ML estimates (not first-principles results)

When Fe on In's site in Cu2InAlS4 [I-4] is calculated with ML-r2SCAN with HSE06 band edges (remark: further charges may be stable), the charge-state transition level (+/0) referenced to the VBM is 0.2 eV.
When an oxygen interstitial in InTaO4 (indium tantalate) [#13] is calculated with ML-r2SCAN with HSE06 band edges (remark: further charges may be stable), the charge-state transition level (+/0) referenced to the VBM is 1.1 eV.